formula & space group & functional & formation energy per atom [eV/atom] \\
\hline
BaCuMgRhSe4 & P1 & ML-r²SCAN & -1.08 \\